Surrogate-model predictions

formula  theory  remark  work of separation [J/m²]
SmRh(100) (Pm-3m)/Pt<sub>2</sub>Ge(10-11) (P-62m) interface  ML-predicted r²SCAN+rVV10  -  3.84
NbN(001) with a CuZn(110) overlayer  ML-predicted r²SCAN+rVV10  this method has passed no lab check, and failed one on pairs that react  1.81
Ni<sub>2</sub>Si(101) (Pnma)/YNi<sub>2</sub>(111) (Fd-3m) interface  ML-predicted r²SCAN+rVV10  -  3.6
CoAl(110) (Pm-3m)/TbTe(100) (Fm-3m) interface  ML-predicted r²SCAN+rVV10  -  1.66
La(0001) (P6<sub>3</sub>/mmc)/SrO(100) (Fm-3m) interface  ML-predicted r²SCAN+rVV10  this method failed a lab check: work of separation  0.9
P-6m2 WN(0001) on P-3m1 NiTe2(0001)  ML-predicted r²SCAN+rVV10  -  2.27
RuO<sub>2</sub>(110) (P4<sub>2</sub>/mnm)/NiSi(001) (Pnma) interface  ML-predicted r²SCAN+rVV10  -  2.76
LaB<sub>6</sub>(111) with a Hf(0001) overlayer  ML-predicted r²SCAN+rVV10  this method has passed no lab check, and failed one on pairs that react  3.06